Surrogate-model predictions

I-4 Cu2ZnSnSe4(001)/Pm-3m UO3(100) by surrogate r2SCAN+rVV10 → work of separation W_sep 0.8 J m⁻²
P63/mmc Ta2GaC(0001) on Fm-3m Rb2SnCl6(111) by surrogate r2SCAN+rVV10 (remark: this method failed a lab check: work of separation) → work of separation W_sep 1.74 J m⁻²
Fm-3m Ca(111)/Pm-3m ZrRu(110) by surrogate r2SCAN+rVV10 → work of separation W_sep 2.2 J m⁻²
Fm-3m Cu(111) on I4/mcm Ta2Ni(110) by surrogate r2SCAN+rVV10 → work of separation W_sep 4.61 J m⁻²
P6_3/mmc CuS(0001)/P6_3/mcm Zr5Al3C(10-10) by surrogate r2SCAN+rVV10 → work of separation W_sep 2.98 J m⁻²
I4/mcm CuAl2(110)/P6/mmm ScB2(0001) by surrogate r2SCAN+rVV10 → work of separation W_sep 3.98 J m⁻²
Fm-3m TiN(100)/C2/m BiS2(10-1) by surrogate r2SCAN+rVV10 (remark: this method failed a lab check: work of separation) → work of separation W_sep 1.08 J m⁻²
Fm-3m HoN(100) on P21 HfZrO4(001) [ferroelectric hafnia (100)] by surrogate r2SCAN+rVV10 → work of separation W_sep 1.84 J m⁻²
P3_221 SiO2(10-10)/Pmc2_1 InGaN2(010) [wurtzite (10-10)] by surrogate r2SCAN+rVV10 → work of separation W_sep 3.05 J m⁻²
Pnma CaTiO3(010)/Pa-3 FeS2(100) by surrogate r2SCAN+rVV10 → work of separation W_sep 0.86 J m⁻²
P4/nmm ZrS(001)/C2/m AlNbO4(001) by surrogate r2SCAN+rVV10 (remark: this method failed a lab check: work of separation) → work of separation W_sep 0.47 J m⁻²
Pm-3n Nb3Te(100) on Pm-3m YZn(110) by surrogate r2SCAN+rVV10 → work of separation W_sep 3.07 J m⁻²